Machine-learning estimates, not calculations

Within ML-HSE06, a Sc_Hf substitution beside S substituting for O in HfO2 (space group Pca21) (remark: shallow levels aren't counted) is found to have a transition level above valence band (+7/+5) of 0.69 eV.

Lu on interstitial sites in charge state +3 in SiGe, ordered as zinc blende (the real alloy is random) was studied in ML-estimated r2SCAN, where its migration barrier equals 1.56 eV.

The Li_W substitutional defect as a nearest neighbour of O at a site normally held by S in bulk 2H-WS2 was studied in surrogate HSE06, where its binding energy, neutral complex from neutral partners equals 0.79 eV.

The first-neighbour pair formed by a single In atom replacing Ga and Mn at an interstitial site in β-Ga2O3 (space group C2/m) was studied in estimated HSE06, where its fixed-charge binding energy (q = +1) equals 0.02 eV.

A vacant Zn site immediately neighbouring one Nb atom in place of a host Zn atom in zinc-blende ZnSe was studied in ML-predicted HSE06, where its pair binding energy at total charge +1 equals 0.29 eV.

A complex of a single C atom replacing O and substitutional Ge on the Y site at nearest-neighbour separation in bixbyite Y2O3 was studied in ML-predicted HSE06 (remark: shallow levels aren't counted), where its +1/0 thermodynamic level (from VBM) equals 3.52 eV.

Mg on La's site next to N on O's site in hexagonal La2O3 was studied in ML-HSE06, where its binding energy evaluated at the conduction band's bottom equals -0.14 eV.

W atom at an interstitial site in the +1 charge state in GaAs (space group F-43m) (zinc-blende) was studied in ML-r2SCAN, where its migration barrier equals 1.14 eV.

Within estimated HSE06, the 1NN complex of a single Se atom replacing O with one Re atom in place of a host Zr atom in monoclinic ZrO2 (space group P21/c) (remark: shallow levels aren't counted) is found to have a 0/-1 level, VBM-referenced of 4.56 eV.

Substitutional Sn on the Al site and Ca at a site normally held by Al on neighbouring sites in α-Al2O3 was studied in ML-predicted HSE06 (remark: shallow levels aren't counted), where its transition level above valence band (0/-2) equals 6.21 eV.

Within surrogate HSE06, the Co interstitial paired with Bi on the Si sublattice at nearest-neighbour distance in diamond cubic Si (space group Fd-3m) (remark: shallow levels aren't counted) is found to have a transition level above valence band (+2/+1) of 0.71 eV.

Ag substituting for In as a nearest neighbour of the F_O substitutional defect in bixbyite In2O3 (space group Ia-3) was studied in ML-predicted HSE06, where its binding energy of the pair in charge state 0 equals 0.93 eV.

Within ML-HSE06, the nearest-neighbour pair of the Al-on-Mo substitution and Hf at a site normally held by Mo in 2H-MoS2 (space group P63/mmc) is found to have a binding energy of the pair in charge state -3 of -0.29 eV.

Within estimated HSE06, the Zn-on-Al substitution immediately neighbouring Cl at a site normally held by N in wurtzite AlN is found to have an equilibrium binding energy at the conduction band's bottom of 0.82 eV.

Within ML-HSE06, the P-on-C substitution paired with Se on the C sublattice at nearest-neighbour distance in 4H-SiC (space group P63mc) (remark: shallow levels aren't counted) is found to have a +1/0 level, VBM-referenced of 3.11 eV.

The C_i defect paired with the K interstitial at nearest-neighbour distance in rock-salt MgO was studied in estimated HSE06, where its binding energy of the pair in charge state +5 equals -1.24 eV.

Substitutional Ag on the Zn sublattice paired with a Cd_Zn substitution in wurtzite ZnO was studied in ML-estimated HSE06, where its energy gain upon Ag_Zn(-1) + Cd_Zn(0) → Ag_Zn–Cd_Zn(-1) equals 0.05 eV.

The H interstitial next to a single Zn atom replacing Si in β-Si3N4 was studied in surrogate HSE06 (remark: shallow levels aren't counted), where its position of the 0/-1 level above the VBM equals 0.68 eV.

W occupying one Hf site directly beside the Ta-on-Hf substitution in Hf0.5Zr0.5O2 in hafnia's polar orthorhombic form, with Hf and Zr in alternate (001) planes was studied in surrogate HSE06 (remark: shallow levels aren't counted), where its location of ε(+3/+2) above the valence band edge equals 3.03 eV.

Within estimated r2SCAN, the interstitial Sb atom in charge state +1 in GaP (space group F-43m) (zinc-blende) is found to have a rate-limiting migration barrier of 0.87 eV.

Li at a Cd site next to interstitial O in zinc-blende CdTe (space group F-43m) was studied in surrogate HSE06, where its binding energy (positive if they attract) (Fermi level at the conduction band's bottom) equals 0.33 eV.

The Ag-on-Ti substitution as a nearest neighbour of P at a site normally held by O in tetragonal SrTiO3 (space group I4/mcm) was studied in ML-predicted HSE06 (remark: shallow levels aren't counted), where its ε(+4/+2) above the valence band maximum equals 1.32 eV.

Within ML-r2SCAN, the +2 state of interstitial Nb atoms in YF3 (space group Pnma) (orthorhombic) is found to have a migration barrier of 1.69 eV.

The nearest-neighbour pair of a single Al atom replacing Sn and a single K interstitial in rutile SnO2 was studied in surrogate HSE06 (remark: shallow levels aren't counted), where its E(+1/0) − E_VBM equals 0.42 eV.

Within surrogate HSE06, the 1NN complex of Hf on the Ga sublattice with substitutional B on the Ga site in wurtzite GaN (space group P63mc) is found to have a binding energy of the neutral pair of 0.16 eV.

Nb on Ga's site next to Ti on Zn's site in crystalline InGaZnO4, with Ga and Zn ordered in rows was studied in ML-predicted HSE06, where its binding energy for E_F pinned at the conduction band's bottom equals -0.76 eV.

Within estimated HSE06, a nearest-neighbor pair of a C atom at an interstitial site and Al in place of one Sc atom in cubic Sc2O3 (remark: shallow levels aren't counted) is found to have a thermodynamic charge transition level (+2/+1) from the valence band of 3.12 eV.

Within ML-HSE06, the F_As-O_i complex in zinc-blende AlAs (remark: shallow levels aren't counted) is found to have a transition level above valence band (0/-2) of 1.94 eV.

The Ba_Si-Hf_Si complex in sinoite (Si2N2O) was studied in ML-HSE06, where its association energy for Ba_Si(0) + Hf_Si(0) → Ba_Si–Hf_Si(0) equals 0.95 eV.

Be in place of one W atom next to an extra, interstitial C atom in 2H-WSe2 was studied in ML-predicted HSE06, where its energy released by the reaction Be_W(-2) + C_i(+2) → Be_W–C_i(0) equals 2.99 eV.

The C_Be-Zn_Be pair in wurtzite BeO was studied in estimated HSE06 (remark: shallow levels aren't counted), where its transition level above valence band (-2/-4) equals 8.32 eV.

The Ti_B substitutional defect paired with Mg substituting for B at nearest-neighbour distance in bulk hexagonal BN was studied in ML-predicted HSE06 (remark: shallow levels aren't counted), where its E_C − ε(-1/-2) equals 0.22 eV.